Machine-learning estimates for possibly hypothetical materials.

When Zr$_3$GeC (space group Cmcm) is calculated with ML-r2SCAN, the plasma frequency is 3.8 eV.
When LaSc$_2$Rh (space group P4mm) is calculated with ML-r2SCAN, the plasma frequency is 3.1 eV.
When Sc$_4$GeTe$_2$Se (space group P2/m) is calculated with ML-r2SCAN+rVV10, the plasma frequency is 3.4 eV.
When La$_{12}$Cu$_3$Pt$_2$Rh$_4$ (space group P$\bar{3}$m1) is calculated with ML-r2SCAN, the plasma frequency is 2.6 eV.
When Sr$_3$Pt$_4$Al$_2$ (space group Imm2) is calculated with ML-r2SCAN, the plasma frequency is 4.0 eV.
We ran ML-r2SCAN on CaHf$_3$Zr$_3$Ni$_8$ (space group Pm$\bar{3}$m) and found that its plasma frequency is 4.4 eV.
We ran ML-r2SCAN on Pd6Ni5In (space group Cmmm) and found that its plasma frequency is 5.1 eV.
We ran ML-r2SCAN on Hf$_3$Zr$_2$V$_2$Mo$_7$Pt$_2$ (space group C2/m) and found that its plasma frequency is 3.3 eV.